Neural-network predictions for known or invented materials.

Crystal	Symmetry	System	Theory	Surface energy [J/m²]
Y2PtGe (yttrium platinum germanide)	Amm2, orthorhombic	(001) surface plane	ML-r2SCAN	0.98